1. zinc beryllium oxide Zn$_3$BeO$_4$ (Pmn2$_1$), Gd-for-Zn substitution: ML-r2SCAN with HSE06 band edges (remark: further charges may be stable; 4f levels left out) transition level above valence band (+1/0) 3.47 eV
2. Bi$_2$SeTe$_2$ (R-3m), Te interstitial: ML-HSE06 (remark: further charges may be stable) transition level above valence band (+1/0) 0.43 eV
3. potassium lithium phosphide K$_3$Li$_3$P$_2$ (R-3m), Sr-for-K substitution: ML-HSE06 (remark: further charges may be stable) transition level above valence band (+1/0) 1.88 eV
4. cadmium oxide CdO$_2$ (C2/c), Cl-for-O substitution: ML-HSE06 (remark: further charges may be stable) transition level above valence band (+1/0) 0.87 eV
5. Pb2ZrTiO6 (R3m), V on Zr's site: ML-HSE06 (remark: further charges may be stable) transition level above valence band (+1/0) 1.73 eV
6. magnesium zinc selenide Mg$_3$ZnSe$_4$ (P-43m), Ni-for-Mg substitution: ML-HSE06 (remark: further charges may be stable) transition level above valence band (+1/0) 0.30 eV
7. MgGeN2 (I-42d), B on N's site: ML-HSE06 (remark: further charges may be stable) transition level above valence band (+1/0) 1.19 eV
8. NOSb (P2$_1$/c), O on the N site: ML-r2SCAN with HSE06 band edges (remark: further charges may be stable) transition level above valence band (+1/0) 1.39 eV
9. CaIn2O4 (Fd-3m), interstitial H: ML-DD-RSH-CAM (remark: further charges may be stable) transition level above valence band (+1/0) 4.91 eV
10. Cu$_2$In$_2$S$_3$Se (C2), interstitial H: ML-HSE06 (remark: further charges may be stable) transition level above valence band (+1/0) 1.07 eV
11. lanthanum aluminum telluride LaAl$_3$Te$_6$ (C2/c), Ag-for-Al substitution: ML-HSE06 (remark: further charges may be stable) transition level above valence band (+1/0) 0.11 eV
12. holmium tantalum oxide HoTaO$_4$ (C2/c), F-for-O substitution: ML-r2SCAN with HSE06 band edges (remark: further charges may be stable; 4f levels left out) transition level above valence band (+1/0) 4.52 eV
13. CdP$_2$Si (I-42d), In-for-Cd substitution: ML-r2SCAN with HSE06 band edges (remark: further charges may be stable) transition level above valence band (+1/0) 2.00 eV
14. cadmium chromium oxide CdCrO$_4$ (C2/m), Cd monovacancy: ML-r2SCAN with HSE06 band edges (remark: further charges may be stable) transition level above valence band (+1/0) 1.06 eV
15. manganese gallium silicide MnGaSi (Fdd2), Si monovacancy: ML-r2SCAN with HSE06 band edges (remark: further charges may be stable) transition level above valence band (+1/0) 0.39 eV
16. monoclinic Ba$_2$MgO$_7$Si$_2$, F-for-O substitution: ML-r2SCAN with HSE06 band edges (remark: further charges may be stable) transition level above valence band (+1/0) 5.10 eV